crystal, symmetry, method, electronic polarizability volume [Å³ per formula unit]
Sr2LaMg3GeSbP2, No. 2, ML-HSE06, 41.4
PbIn2I8, C2/m, ML-HSE06, 58.6
potassium selenide (K2Se), No. 225, ML-HSE06, 10.5
VH4BSbO4F, No. 9, ML-HSE06, 12.8
potassium sodium aluminum phosphide (K2NaAlP2), No. 72, ML-r2SCAN and r2SCAN+rVV10, 21.1
RaSrTeS, No. 160, ML-r2SCAN and r2SCAN+rVV10, 19.7
silver erbium tungsten oxide (AgErW2O8), No. 13, ML-HSE06, 18.7
KMn(CO3)Se, No. 188, ML-HSE06, 12.1
Sr2O(CN2), No. 62, ML-HSE06, 9.4
Ba2Zn2As2O, No. 12, ML-HSE06, 26.6
La3Bi5O8I8, No. 99, ML-HSE06, 73
SrTiSi2O7, No. 5, ML-HSE06, 14.2